# Neural-network predictions

Q: What does ML-DFT (r2SCAN) give for Ca2Ru3RhGe4 [P1, #1]?
A: The elastic constant (C66) is 70.8 GPa.

Task: estimate the ML-r²SCAN shifted to the HSE06 gap result for Li4Lu3AsRuO10 [C2, #5].
Answer: efficiency of an ideal solar cell 0.5 μm thick by direct absorption 7.2 %

Q: What does ML-DFT (r2SCAN) give for Zr4Co4Si3PtAu4 [F-43m, #216]?
A: The log moment slope with log volume is 1.56.

Task: estimate the ML-DFT (r2SCAN) result for fergusonite NdNbO4.
Answer: vibrational free energy (200 K) 53.5 meV/atom